At the ML-HSE06 level, Na$_2$H$_{20}$IrC$_{19}$O$_8$ (P$\bar{1}$) shows a predicted energy gap of 1.9 eV.

At the ML model of an optimally tuned hybrid with spin-orbit coupling level, CaRh$_3$H$_4$ (I$\bar{4}$2m) shows a predicted energy gap of 0.7 eV.